formula; symmetry; case; functional; WF [eV]
Pt4CuSn; C2/m; (100) surface; ML-r2SCAN meta-GGA; 5.00